Machine-learning estimates for materials that may not exist (not simulated directly):

ML-r2SCAN predicts that a (10-1)-oriented Be2PdCl6 surface (C2/m, No. 12) has a surface energy of 0.05 J/m².
ML-r2SCAN gives Sr2Li3AgGe2S8 (P-1) an electron effective mass of 0.86 electron masses.
ML-r²SCAN+rVV10 with HSE06 band edges predicts that the ZnWO4 (010)–V (110) interface has an electron barrier of 0.43 eV.
ML-r2SCAN gives DyY2P3 (P21) a shear modulus of 63 GPa.
ML-r2SCAN gives Pr14Al14FeNi4Pt7 (Cm) a plasma frequency of 1.91 eV.
ML-r2SCAN predicts that a (001)-oriented LaZn surface (Pnma, No. 62) has a surface energy of 0.91 J/m².
ML-r²SCAN with HSE06 band edges predicts that a substitutional S impurity at the As site in AuAsO4 (C2/c, No. 15) (remark: further charges may be stable) has a transition level above valence band (+1/0) of 2.39 eV.
ML-r²SCAN+rVV10 with HSE06 band edges gives SrMg2Sb2 (10-11) [P-3m1] with a CrB (010) [Cmcm] overlayer (remark: this method failed a lab check) an electron barrier of 0.34 eV.
ML-r2SCAN gives Ca2Mn2O7 (Fd-3m, No. 227) a formation energy of -2.24 eV per atom.
ML-RPBE gives a (001)-oriented Ta4Mo3Li surface (Pmmm, No. 47) an adsorption energy of H by RPBE of -0.76 eV.
ML-r²SCAN+rVV10 on a learned potential's paths predicts that Ba vacancy (V_Ba) diffusion in Cs2BaAsPO6 (R-3m, No. 166) (ion charge: 2, path: the easiest) has a migration barrier of 1.52 eV.
ML-r2SCAN gives Hf5Sn3 on ZnO(10-10) an interface energy of -2.36 J/m².
ML-r²SCAN+rVV10 with HSE06 band edges predicts that 1L MoSSe (S side down) in contact with Ti (10-10) (remark: this method failed a lab check) has an electron barrier of 1.07 eV.
ML-r²SCAN+rVV10 gives Rb4Na2CdSn2P4 (R-3m, No. 166) a hole mass of 1.19 m_e.
ML-r2SCAN gives Ca4VGa3O11 (Cmmm, No. 65) a bulk modulus of 164 GPa.
ML-r2SCAN predicts that LaPd5 on InGaP2(001) has an interface energy of -0.49 J/m².
ML-r2SCAN predicts that a (10-14)-oriented ZrFeCo2 surface (R-3m, No. 166) has a work function of 3.91 eV.
ML-r²SCAN0 gives Ba3Si2Mo3O16 (Cm, No. 8) a static dielectric constant of 10.1.
ML-r2SCAN gives amorphous (SrO)0.623(SiO2)0.284(La2O3)0.093 (remark: a learned potential made the glass) a formation energy of -3.23 eV/atom.
ML-r2SCAN predicts that a (010)-oriented AgCu3 surface (Pmmn, No. 59) has a work function of 4.36 eV.
ML-r²SCAN with HSE06 band edges gives interstitial H in Mg2TiO4 (P4122) (in the growth that favours it most) (remark: further charges may be stable) a formation energy with Fermi level in mid gap of 0.49 eV.
ML-r²SCAN+rVV10 with HSE06 band edges gives Fd-3m MgAl2O4(100) on P63mc ZnO(0001)A a valence offset (film less substrate) of -1.13 eV.
ML-DD-RSH-CAM with spin-orbit coupling predicts that ScGa3N4 (Cm) has a predicted band gap of 3.87 eV.
ML-HSE06+SOC gives the Al0.125In0.875P/Al0.625Ga0.375As0.5Sb0.5 heterojunction, pseudomorphic on InP(110) (remark: this method failed a lab check) a hole barrier from the first layer into the second of -0.63 eV.